Formula & Space group & Case & Method & Remark & Result \\
\hline
IrNiSe$_6$ & P$\bar{1}$ & neutral Ni vacancy, under nickel-rich conditions & ML-r²SCAN & - & formation energy 1.41 eV \\
a-Ge$_{0.1}$Si$_{0.07}$Te$_{0.28}$Se$_{0.55}$ & - & - & an ML model of a learned potential & - & mass density 4.37 g/cm³ \\
(0001) Cl$_6$IrK$_2$Li surface & P$\bar{6}$m2 & - & ML-r2SCAN+rVV10 & - & γ$_{surf}$ 0.26 J m⁻² \\
(20$\bar{1}$) C$_3$N$_6$Pu$_2$ surface & C2/m & - & ML-r²SCAN & - & γ$_{surf}$ 0.56 J m⁻² \\
junction between β-Al$_{0.5}$In$_{0.25}$Ga$_{1.25}$O$_3$ and β-Ga$_{0.75}$Al$_{1.25}$O$_3$, strained to β-AlIn$_{0.25}$Ga$_{0.75}$O$_3$ (010) & - & - & an ML model of a dielectric-dependent hybrid+SOC & this method failed a lab check & valence band offset (β-Al$_{0.5}$In$_{0.25}$Ga$_{1.25}$O$_3$ relative to β-Al$_{1.25}$Ga$_{0.75}$O$_3$) 0.18 eV \\
LiF(100) (Fm$\bar{3}$m) on top of PbCl$_2$(100) (Pnma) & - & - & ML-r2SCAN+rVV10 with HSE06 band edges & - & valence band offset (LiF relative to PbCl$_2$) -1.39 eV \\
Co$_3$GeW$_2$ & Cmmm & - & ML-r2SCAN, from the Fermi surface & - & directionally averaged Drude plasma energy 3.53 eV \\
Rb$_2$S(110) (Fm$\bar{3}$m)/RbH(100) (Fm$\bar{3}$m) & - & - & ML-r2SCAN+rVV10 & this method failed a lab check & separation work 0.24 J m⁻² \\
W(110) (Im$\bar{3}$m)/MgF$_2$(101) (P4$_2$/mnm) & - & - & ML-r2SCAN+rVV10 with HSE06 band edges & this method failed a lab check & n-SBH 3.21 eV \\
LiHf$_8$C$_5$Bi$_4$H$_2$ & P3m1 & - & ML-r²SCAN & - & ΔH$_f$ -0.75 eV per atom \\
Sr$_2$Si(100) (Pnma) on top of AlN(11$\bar{2}$0) (P6$_3$mc) & - & - & ML-r2SCAN+rVV10 with HSE06 band edges & - & valence band offset (Sr$_2$Si relative to AlN) 2.95 eV \\
Ba2CuInS4 & C222 & - & ML-r²SCAN & - & ε$_{inf}$ 5.84 \\